Machine-learning estimates for real and hypothetical materials (not calculations)

Crystal	Space group	System	Method	Remark	Result
ZrO(NO3)2	R-3	-	ML-DD-r2SCANH with spin-orbit coupling	-	predicted band gap 7.46 eV
NbLa3B2	P6/mmm	-	ML-r²SCAN	-	plasma frequency 3.37 eV
TlCaVO4	Pnma	neutral vacant O site, O-rich chemical potentials	ML-r²SCAN	-	defect formation energy 5.11 eV
C16Li13NF2O3	P-1	-	ML-r2SCAN+rVV10	-	mean electron mass 2.05 m_e
GeSn7O16	Cmmm	-	ML-r2SCAN+rVV10	-	shear modulus 103 GPa
Hf4Ni12Pd	Im-3m	-	ML-r²SCAN	-	plasma frequency 2.43 eV
amorphous Ta53Hf23W21Sc3 oxide	-	-	ML-r²SCAN	a learned potential made the glass	static dielectric constant 15.6
PtHf on amorphous SiO2	-	-	ML-r²SCAN	a learned potential made the glass; this method failed a lab check	effective work function 3.84 eV